Surrogate-model predictions for possibly hypothetical materials (not simulated directly).

Compound	Theory	Remark	Change in threshold voltage [V]
amorphous SiO2/HfO2 with an oxide layer of 75% La and 25% Sm	ML-DFT-r2SCAN	a learned potential made the glass; this method failed a lab check; the HfO2 is largely crystalline	-0.613
SiO<sub>2</sub>/HfO<sub>2</sub> (amorphous, oxide dipole layer with Sr/Sc = 75/25)	ML-DFT-r2SCAN	a learned potential made the glass; this method failed a lab check; the HfO2 is largely crystalline	-0.958
SiO<sub>2</sub>/HfO<sub>2</sub> (amorphous, oxide dipole layer with Eu/Ca = 50/50)	ML-DFT-r2SCAN	a learned potential made the glass; this method failed a lab check; the HfO2 is largely crystalline	-0.675
amorphous SiO2/HfO2 with an oxide layer of 75% Nb and 25% Sc	ML-DFT-r2SCAN	a learned potential made the glass; this method failed a lab check; the HfO2 is largely crystalline	-0.144
SiO<sub>2</sub>/HfO<sub>2</sub> (amorphous, oxide dipole layer with Ca/Ge = 50/50)	ML-DFT-r2SCAN	a learned potential made the glass; this method failed a lab check; the HfO2 is largely crystalline	-0.467
SiO<sub>2</sub>/HfO<sub>2</sub> (amorphous, oxide dipole layer with Dy/Na = 50/50)	ML-DFT-r2SCAN	a learned potential made the glass; this method failed a lab check; the HfO2 is largely crystalline	-1.079
a-SiO<sub>2</sub>/a-HfO<sub>2</sub> interface with PaO_x interlayer	ML-DFT-r2SCAN	a learned potential made the glass; this method failed a lab check; the HfO2 is largely crystalline	-0.213
SiO<sub>2</sub>/HfO<sub>2</sub> (amorphous, oxide dipole layer with B/Tl = 50/50)	ML-DFT-r2SCAN	a learned potential made the glass; this method failed a lab check; the HfO2 is largely crystalline	-0.925
amorphous SiO<sub>2</sub>/HfO<sub>2</sub> with a dipole layer of Ra oxide (3.6×10¹⁴ cations/cm²)	ML-DFT-r2SCAN	a learned potential made the glass; this method failed a lab check; the HfO2 is largely crystalline	-1.120
SiO<sub>2</sub>/HfO<sub>2</sub> (amorphous, oxide dipole layer with Ba/Tl = 75/25)	ML-DFT-r2SCAN	a learned potential made the glass; this method failed a lab check; the HfO2 is largely crystalline	-1.325
SiO<sub>2</sub>/HfO<sub>2</sub> (amorphous, oxide dipole layer with Sn/Zr = 75/25)	ML-DFT-r2SCAN	a learned potential made the glass; this method failed a lab check; the HfO2 is largely crystalline	-0.057
SiO<sub>2</sub>/HfO<sub>2</sub> (amorphous, oxide dipole layer with Ra/Sc = 75/25)	ML-DFT-r2SCAN	a learned potential made the glass; this method failed a lab check; the HfO2 is largely crystalline	-0.915